formula	functional	remark	electron barrier height [eV]
As(01-12) contact to 1L InSe	ML-r2SCAN+rVV10 with HSE06 band edges	this method failed a lab check	0.43
monolayer PtSe2 on VN(100)	ML-r2SCAN+rVV10 with HSE06 band edges	this method failed a lab check	0.52
Cu3Au(111) contact to 1L GaSe	ML-r2SCAN+rVV10 with HSE06 band edges	this method failed a lab check	0.77
Zn(10-10) contact to 1L SnSe	ML-r2SCAN+rVV10 with HSE06 band edges	this method failed a lab check	0.74